compound  space group  functional  predicted band gap in the presence of spin-orbit coupling [eV]
GaTaO4  P2/c  ML-r2SCAN meta-GGA  4.07
Ag2SrPbBr6  P4/mmm  ML-HSE06 hybrid DFT  2.00
Al2NiSi  P21/m  ML-r2SCAN meta-GGA  0.01
NaSr2NTe  P4/mmm  ML-HSE06 hybrid DFT  1.15